Predictions of a model fitted to DFT (not first-principles results)

1. gold nickel hydride AuNiH6 (R-3): ML-DFT (r2SCAN) Debye-averaged speed of sound 2.0 km s⁻¹
2. Sc3P2 (R-3m): ML-DFT (r2SCAN) Debye-averaged speed of sound 4.3 km s⁻¹
3. Ta2ZnGe5Pb5O20 (P1): ML-r2SCAN+U Debye-averaged speed of sound 2.5 km s⁻¹
4. yttrium samarium copper germanide YSm2Cu4Ge4 (Immm): ML-DFT (r2SCAN) Debye-averaged speed of sound 3.3 km s⁻¹
5. Yb-Rh-Pb compound YbRh2Pb2 (I4/mmm): ML-DFT (r2SCAN) Debye-averaged speed of sound 1.6 km s⁻¹
6. LiSi3As3 (P63/m): ML-r2SCAN+rVV10 Debye-averaged speed of sound 2.5 km s⁻¹
7. yttrium iridium selenide Y4IrSe3 (Cmmm): ML-DFT (r2SCAN) Debye-averaged speed of sound 2.7 km s⁻¹
8. Ti-V-Zn compound Ti3VZn2 (P4/mmm): ML-DFT (r2SCAN) Debye-averaged speed of sound 3.3 km s⁻¹
9. molybdenum cobalt germanide MoCoGe (P4/nmm): ML-DFT (r2SCAN) Debye-averaged speed of sound 3.6 km s⁻¹
10. SrFe2O(BO3)2 (R32): ML-r2SCAN+U Debye-averaged speed of sound 2.9 km s⁻¹
11. barium platinum zirconium sulfide Ba3PtZrS6 (C2/c): ML-DFT (r2SCAN) Debye-averaged speed of sound 2.5 km s⁻¹
12. H2BiN (P4/nmm): ML-r2SCAN+rVV10 Debye-averaged speed of sound 1.5 km s⁻¹
13. Ba2La4Ni2AgF9 (Pmm2): ML-DFT (r2SCAN) Debye-averaged speed of sound 2.4 km s⁻¹
14. AgCe2O4 (I-42d): ML-DFT (r2SCAN) Debye-averaged speed of sound 2.7 km s⁻¹
15. ErGaCo4 (Cmmm): ML-DFT (r2SCAN) Debye-averaged speed of sound 2.9 km s⁻¹
16. Ca6TeSe5 (C2/m): ML-r2SCAN+rVV10 Debye-averaged speed of sound 3.3 km s⁻¹
17. barium bismuth sulfide BaBiS3 (P21/c): ML-r2SCAN+rVV10 Debye-averaged speed of sound 2.0 km s⁻¹
18. Os5Mo (C2/m): ML-DFT (r2SCAN) Debye-averaged speed of sound 3.8 km s⁻¹
19. nickel platinum silicide NiPt7Si4 (P-42m): ML-DFT (r2SCAN) Debye-averaged speed of sound 2.4 km s⁻¹
20. Ga12Ag4As7PS8 (P-4m2): ML-DFT (r2SCAN) Debye-averaged speed of sound 2.8 km s⁻¹
21. strontium iridium silicide SrIr5Si (P4/mmm): ML-DFT (r2SCAN) Debye-averaged speed of sound 2.6 km s⁻¹
22. Pt-Ag-Zn compound Pt3Ag2Zn4 (C2/m): ML-DFT (r2SCAN) Debye-averaged speed of sound 2.1 km s⁻¹
23. zirconium sulfide Zr5S4 (I4/m): ML-DFT (r2SCAN) Debye-averaged speed of sound 2.9 km s⁻¹
24. Ti-Zn-Cu-Au compound TiZn4Cu2Au (F-43m): ML-DFT (r2SCAN) Debye-averaged speed of sound 2.3 km s⁻¹
25. Na2Si2Se5 (C2/c): ML-r2SCAN+rVV10 Debye-averaged speed of sound 1.8 km s⁻¹
26. lithium barium copper arsenide LiBa2CuAs2 (P-6m2): ML-r2SCAN+rVV10 Debye-averaged speed of sound 2.8 km s⁻¹
27. La3CrAl3Sb2 (P-62m): ML-DFT (r2SCAN) Debye-averaged speed of sound 3.0 km s⁻¹
28. Ga3Fe2Co4Ni6 (C2/m): ML-DFT (r2SCAN) Debye-averaged speed of sound 3.3 km s⁻¹
29. Sm-Mg-Zn-Ir compound Sm6Mg3Zn22Ir (Pnma): ML-DFT (r2SCAN) Debye-averaged speed of sound 2.7 km s⁻¹
30. Ba10Nb3Sb4Te7 (P1): ML-DFT (r2SCAN) Debye-averaged speed of sound 1.9 km s⁻¹
31. GaNbO4 (I41md): ML-DFT (r2SCAN) Debye-averaged speed of sound 4.6 km s⁻¹
32. Fe-In-Cu compound FeIn6Cu2 (Fmmm): ML-DFT (r2SCAN) Debye-averaged speed of sound 1.9 km s⁻¹